hexagonal NdGa₂(101̄2) contact to pyrochlore Gd₂Sn₂O₇(110) by ML-r²SCAN+rVV10 with HSE06 band edges (remark: this method failed a lab check; 4f levels left out) → electron Schottky barrier 0.89 eV
hexagonal NiAs(101̄0) contact to orthorhombic AlInN₂(110) [wurtzite (10-10)] by ML-r²SCAN+rVV10 with HSE06 band edges (remark: this method failed a lab check) → electron Schottky barrier 0.38 eV